Crystal	Symmetry	Functional	Remark	Result
SePd5Al(001)	P4/mmm, no. 123	ML-RPBE	-	adsorption energy of O by RPBE 1.58 eV
In0.125Al0.625Ga0.25N/Al0.3125Ga0.6875N on GaN(10−10)	-	ML-HSE06 with spin–orbit coupling	this method failed a lab check	hole barrier from the first layer into the second -0.11 eV